Estimated by a model fitted to DFT

According to ML-predicted HSE06, the Fe_Ga-Se_O associate in InGaZnO4 (space group P2/m) (alloy with ordered site occupancy) has an E_bind ((Fe_Ga-Se_O)^{2+} formed from Fe_Ga^{0} + Se_O^{2+}, positive = bound) of 0.46 eV. According to surrogate HSE06, the Be_Hf-F_i associate in monoclinic HfO2 (remark: shallow levels aren't counted) has an E(-/3-) - E_VBM of 2.35 eV.